Estimates from a network trained on simulations (not first-principles results)

ML-r2SCAN+rVV10 with HSE06 band edges predicts that a Sb(0001) contact to 1L-PtSe2 (remark: this method failed a lab check) has an n-type SBH of 0.41 eV.

ML-r²SCAN predicts that CuTi2N3 (R-3m) has an effective mass of a hole (m*_h) of 0.60 m₀.

ML-r2SCAN+rVV10 predicts that a (210)-oriented zirconium(IV) fluoride surface (I41/amd) has a surface energy σ of 0.63 J m⁻².

ML-r²SCAN gives ZnInRu (Fddd) an intrinsic resistivity at 300 K of 43.5 micro-ohm cm.

ML-r²SCAN predicts that Al5Sb3Te3 (Cm) (evaluated at temperature T = 300 K) has a monoisotopic lattice thermal conductivity of 9.0 W/(m K).

ML-r2SCAN with HSE06's shift gives amorphous Hf-La-B-O (cation ratio Hf:La:B = 65:23:12) (remark: a learned potential made the glass; this method failed a lab check) a predicted Tauc gap of 5.57 eV.

ML-r²SCAN predicts that TiSnO4 (Cmmm) has a clamped-ion permittivity ε_∞ computed with the r2SCAN functional of 5.18.

ML-r2SCAN with HSE06 band edges gives N on P's site in ZnSnP14 (Pnma) (in the growth that favours it most) (remark: further charges may be stable) a defect formation energy at mid-gap of 1.20 eV.

ML-r2SCAN with HSE06's shift gives amorphous germanium-tellurium-selenium (11 at.% Ge, 20 at.% Te and 69 at.% Se) (remark: a learned potential made the glass; this method failed a lab check) a predicted Tauc gap of 1.15 eV.

ML-r2SCAN+rVV10 predicts that Ir(111) in contact with TaSi2(0001) (remark: this method failed a lab check) has an interfacial cleavage energy of 5.61 J m⁻².

ML-r²SCAN gives Na3HgF7 (P1) (remark: without LO-TO splitting) an ω_max(Γ) of 503 1/cm.

ML-r2SCAN with HSE06's shift gives amorphous Ba22.4Si12.7Zr7.2O49.1N8.7 (remark: a learned potential made the glass; this method failed a lab check) a predicted Tauc gap of 4.09 eV.

ML-r2SCAN+rVV10 predicts that F-43m DyNiSb(110) on P-3m1 BaMg2P2(0001) (remark: this method failed a lab check) has a work of separation (WoS) of 1.32 J m⁻².

ML-r²SCAN predicts that a (10-1)-oriented Ga5Ge3 surface (Pm) has an electron work function of 4.47 eV.

ML-r2SCAN+rVV10 gives cubic MgPd(110) on a rhombohedral Bi(0001) substrate (remark: this method failed a lab check) a work of separation (WoS) of 1.05 J m⁻².

ML-HSE predicts that O on Te's site in SrTe (Fm-3m) (remark: further charges may be stable) has an E(+/0) - E_VBM of 0.01 eV.